Estimates, from a fitted model

Columns: ML-estimated thermal conductivity λ [W/m·K]; ML-estimated modulus of rigidity [GPa]; ML-estimated characteristic Debye temperature [K]; ML-estimated mean atomic volume [Å³]; ML-estimated enthalpy of formation from the elements [eV/atom]
LaCoAs: 2.6 38.0 274 20.6 -0.96
Pb0.7Sn0.3S: 0.69 26.2 204 25.6 -0.50
Cr6Te2Ni: 3.0 40.3 290 15.34 -0.10
Na2PtTeO6: 4.2 46.2 378 12.02 -1.40
TmPtAs: 5.8 54 251 19.62 -1.26
Sr3WN4: 2.9 33.4 294 18.46 -1.09
CuCr1.31Sn0.69S4: 1.4 35.8 311 18.26 -0.71
KCdBi: 1.3 12.5 144 34.8 -0.36
KGaTe2: 1.3 11.9 164 32.2 -0.82
ScAl3F12: 7.1 62 617 12.72 -3.98
BeAl1.96Cr0.04O4: 25 156 1032 8.22 -3.40
RbMgBi: 2.6 14.0 187 35.2 -0.56
KInSb2: 1.3 12.9 170 34.2 -0.34
KCu2Cl5: 1.0 7.7 177 23.8 -1.14
Ca0.96Co0.04O: 10 77 631 13.82 -3.20
CuGe2O5: 7.1 56 473 11.10 -1.66
Tm2Yb2Lu2Si6O21: 4.4 69 480 12.53 -3.54
Ba2MgAsP: 1.0 22.3 230 30.8 -1.17
HfVSe: 5.7 67 320 17.49 -0.91
La2CaMoO6: 2.7 57 415 13.80 -3.18
NiSb3: 21 39.8 239 23.1 -0.17
SnSiO3: 10 32.2 361 14.83 -2.40
Sb2PtS6: 5.6 23.8 235 21.7 -0.30